| Crystal | Space group | Case | Method | Remark | Result |
|---|---|---|---|---|---|
| SrGeN2 | Pna21 | Ge_i | ML-r2SCAN with HSE06 band edges | further charges may be stable | acceptor level (-1/0) above Ev 2.62 eV |
| scandium palladium platinum antimonide ScPdPtSb | F-43m | Vac_Pd^{0}, Pd-rich regime | ML-r²SCAN | - | energy of formation 0.20 eV |
| Pm-3m LaB6(111) on I4/mmm Ba3In2O6(001) | - | - | ML-r2SCAN+rVV10 with HSE06 band edges | this method failed a lab check | Schottky barrier to the conduction band -0.40 eV |
| ScCu4Bi | F-43m | - | ML-PBEsol+SOC | - | room-temperature resistivity 41.2 uOhm cm |
| Hf2Zr3H10N10O30 | C2 | - | ML-r²SCAN | - | optical dielectric constant 2.79 |
| LaIr2 in contact with zinc oxide (000-1) | - | - | ML-r²SCAN | - | interfacial energy -2.20 J m-2 |
| ThSb2Zn4 | P42/mnm | (110) surface | ML-r²SCAN | - | surface energy 0.58 J m-2 |
| ruthenium(0001)/rock salt-structured sodium fluoride (001) | - | - | ML-r2SCAN+rVV10 | this method failed a lab check | reversible work per unit area to separate the interface into two free surfaces 0.44 J m-2 |